Machine-learning estimates, not calculations

- hexagonal La2O3, one Re atom in place of a host La atom with Y at a site normally held by La as its nearest neighbour: ML-HSE06 (remark: shallow levels aren't counted) -2/-3 charge-state transition energy above the VBM 4.98 eV
- hexagonal BN, Al on B's site next to In on B's site: surrogate HSE06 (remark: shallow levels aren't counted) -1/-2 thermodynamic level (from VBM) 4.91 eV
- bulk 2H-MoS2, Ti on Mo's site next to interstitial Fe: ML-HSE06 (remark: shallow levels aren't counted) energy of the 0/-1 transition above the valence band top 1.12 eV
- 2H-WSe2 in P63/mmc, complex of Fe at a W site and an extra, interstitial Na atom: estimated HSE06 (remark: shallow levels aren't counted) energy of the +1/-1 transition above the valence band top 0.65 eV
- monoclinic ZrO2 in P21/c, Ge on Zr's site next to Mo on Zr's site: ML-estimated HSE06 (remark: shallow levels aren't counted) ε(+1/0) above the valence band maximum 3.36 eV
- beta-Si3N4 in P63/m, O interstitial paired with the Li_i defect at nearest-neighbour distance: ML-estimated HSE06 (remark: shallow levels aren't counted) transition level above valence band (+1/-1) 1.67 eV
- 4H-SiC, Be_C-Sc_Si complex: ML-estimated HSE06 (remark: shallow levels aren't counted) (-2/-3) level measured from the valence band maximum 2.9 eV
- cubic GaAs, complex of nitrogen in place of one arsenic atom and an extra, interstitial chlorine atom: estimated HSE06 (remark: shallow levels aren't counted) position of the 0/-1 level above the VBM 0.79 eV
- α-quartz silica, defect pair of Li at an interstitial site and vanadium at an interstitial site: ML-estimated HSE06 (remark: shallow levels aren't counted) ε(+/0) − E<sub>v</sub> 5.15 eV
- wurtzite GaN in P63mc, 1NN complex of interstitial Fe with Ni occupying one Ga site: surrogate HSE06 (remark: shallow levels aren't counted) +1/0 thermodynamic level (from VBM) 1.38 eV
- HfZrO4 in Pc, Se_O substitution beside substitutional Li on the Zr sublattice, an ordered alloy: surrogate HSE06 (remark: shallow levels aren't counted) +3/+1 level, VBM-referenced 1.57 eV
- tetragonal SrTiO3, complex of substitutional Sc on the Ti sublattice and a Mn interstitial: surrogate HSE06 (remark: shallow levels aren't counted) ε(+2/+1) referenced to the valence band edge 1.58 eV